About these data: all values are estimated by a machine-learned model of the named method and are neither calculated nor measured. Some random noise has been added.

The interface segregation energy (referenced to the dopant inside the semiconductor, negative if the best interface site attracts it) that ML-estimated r2SCAN assigns to interstitial Cl at the plane of contact between amorphous Al2Mg2O5 and Si(001) (remark: an idealized interface; a learned potential made the glass) is about -5.1 eV.
Turning to S occupying one As site and interstitial Ta in adjacent positions in the In0.5Ga0.5As, with In and Ga in alternate (001) planes (the real alloy is mostly random) lattice, the ML-estimated HSE06 binding energy (neutral pair relative to its separate neutral parts, positive if bound) amounts to about 0.0 eV.
Using ML-estimated r2SCAN, we find that the bulk-to-interface transfer energy (dopant energy at the best interface site minus that in the semiconductor) for a single W interstitial at the junction of TiGe2 (C54) and SiGe(001) (remark: an idealized interface) is about -2.0 eV.
What does ML-estimated r2SCAN give for the interfacial segregation energy (energy at the preferred interface site, taking the semiconductor interior as zero) of an interface between Er5Si3 (Mn5Si3 type) and Si(111) containing a single Mo interstitial (remark: an idealized interface)? -1.6 eV.
According to ML-estimated HSE06, the binding energy (drop in energy from two distant neutral defects to one neutral pair) for the nearest-neighbour pair of substitutional Cl on the Se site and a single P atom replacing Se in WSe2 (P63/mmc) equals 1.5 eV.
Result for a layer of Bi(0001) on a substrate of W-ended tungsten carbide-type WC(0001) with F impurities at 5.1e14 cm⁻² sandwiched between them (remark: this method has passed no lab check, and failed one on pairs that react), ML-estimated r2SCAN+rVV10 level, interfacial work of separation: 0.7 J/m².
